A fitted model's guesses for real and hypothetical materials:

ML-r²SCAN predicts that melt-quenched amorphous Co0.57B0.37P0.06 (remark: a learned potential made the glass) has an average atomic coordination of 11. ML-r²SCAN gives Zn13GaCu7Si3S24 in P4mm, No. 99 a polaron effective mass m*p (electron) of 0.25 m₀. ML-r²SCAN predicts that Pd5In in Cmmm, No. 65 has a ρ × λ (best axis) of 9 ×10⁻¹⁶ Ω m². ML-r²SCAN gives Fe2Ru3Ga in P4/mmm, No. 123 a V/N of 13 A^3/atom. ML-r²SCAN predicts that Zn2Ga2Bi in I4/mmm, No. 139 has a density of states at the Fermi energy including spin-orbit interaction of 0.33 per eV per atom. ML-r²SCAN gives MgGaPd14 in P4/mmm, No. 123 a g(EF) of 1.1 per eV per atom. ML-r²SCAN predicts that a neutral Nb vacancy in Nb5Sb3B in P63/mcm, No. 193 (Nb-rich) has a change in total magnetic moment of 0.0 μ_B. ML-HSE06 predicts that Ni3SnO in Pm-3m, No. 221 has an estimated Eg (with SOC) of 0.0 eV.